Machine-learning estimates:

We ran ML-r2SCAN+rVV10 with HSE06 band edges on Fe2P-type Pd2Si(0001)/cubic AlSb(111)B (remark: this method failed a lab check) and found that its Schottky barrier Φn is 1.13 eV. When Mg3Ga2S6 in R3 is calculated with ML-r2SCAN+rVV10, the shear modulus G is 19.8 GPa. When the (111) surface of RbBa2Co8 in Cm is calculated with ML-r²SCAN, the γ_surf is 0.44 J m-2. When a V_Sb center in Mg2Si2SbP3 in C2 (in the growth that favours it most) is calculated with ML-r2SCAN+rVV10 with HSE06 band edges (remark: further charges may be stable), the formation energy with the Fermi level at midgap is 2.79 eV. When the Al0.25Ga0.75Sb/In0.625Ga0.375As0.875Sb0.125 interface, pseudomorphic on InSb(001) is calculated with ML-HSE06 with spin–orbit coupling (remark: this method failed a lab check), the CBO (In0.625Ga0.375As0.875Sb0.125 relative to Al0.25Ga0.75Sb) is -0.91 eV. We ran ML-r²SCAN on YTa3NbTlO3 in P-3m1 and found that its enthalpy of formation is -1.69 eV per atom. We ran ML-HSE on InScTeO6 in Ama2 and found that its electronic part of the relative permittivity (εel) is 3.87. When Ag3Sb(100) surface in Pm-3n is calculated with ML-r²SCAN, the γ_surf is 0.56 J m-2. When YGa3O6(11-1) surface in P2/c is calculated with an ML model of the study of adsorption in HSE06 (starting from r2SCAN's structures), the energy of adsorption of CH3 from the Heyd–Scuseria–Ernzerhof (HSE06) functional is 1.20 eV. We ran ML-r²SCAN on BaGa2Ge2(001) surface in I4/mmm and found that its energy of adsorption of CO (r²SCAN meta-GGA) is -0.57 eV. We ran ML-r2SCAN+rVV10 on amorphous As49P8Se33S10 (remark: a learned potential made the glass) and found that its Young modulus is 18.1 GPa. When Ta3O7F in Cm is calculated with ML-r²SCAN, the εs is 31.9.